# Neural-network predictions for materials that may not exist

Calculations on GeGa2S4 (space group I-4) with ML-r2SCAN meta-GGA (remark: without LO-TO splitting) yield a top optical phonon of 360 cm⁻¹.
Calculations on Na4BiPu3S8 (space group R-3m) with ML-r2SCAN meta-GGA (remark: without LO-TO splitting) yield a top optical phonon of 270 cm⁻¹.
With ML-r2SCAN meta-GGA, we obtain for orthorhombic InLu7O12 (space group I2_12_12_1) (remark: without LO-TO splitting) a top optical phonon of 617 cm⁻¹.
Calculations on tetragonal AuCs3As2Te2 (space group P-4m2) with ML-r2SCAN+rVV10 (remark: without LO-TO splitting) yield a top optical phonon of 226 cm⁻¹.